Properties predicted by machine learning for known or invented materials.

With ML-r2SCAN+U and HSE06, we obtain for CuNOF4 (space group Cc) a static ε_r of 4.88. Calculations on Sn3Zn2Ti3Ba4N12 (space group P-1, No. 2) with ML-r2SCANh yield a static ε_r of 17.1. With ML-r2SCAN and r2SCAN+rVV10, we obtain for PrTeBr (space group P4/nmm, No. 129) a static ε_r of 15.7. Calculations on C4H6FN3Co (space group P-1, No. 2) with ML-r2SCAN and r2SCAN+rVV10 yield a static ε_r of 3.98. Calculations on HgBe2S3 (space group Fdd2) with ML-r2SCANh yield a static ε_r of 10.7. With ML-DFT-r2SCAN, we obtain for YZr2Pt2AuSb4 (space group I-42d) a static ε_r of 23.8. With ML-r2SCAN and r2SCAN+rVV10, we obtain for MgGa2Te4 (space group I-4) a static ε_r of 10.3. Calculations on Mg2HfZrO6 (magnesium hafnium zirconium oxide) (space group R3, No. 146) with ML-DFT-r2SCAN yield a static ε_r of 17.4. With ML-DFT-r2SCAN, we obtain for InLuSrTeO8 (space group C2/c, No. 15) a static ε_r of 11.5. Calculations on BeMgSi2P4 (space group Pba2, No. 32) with ML-DFT-r2SCAN yield a static ε_r of 10.2. Calculations on Zn4Mg4SeS3O4 (space group Cmcm, No. 63) with ML-DFT-r2SCAN yield a static ε_r of 12.1. With ML-DFT-r2SCAN, we obtain for CuIn6Mg3SrP13 (space group P6_3mc, No. 186) a static ε_r of 17.1.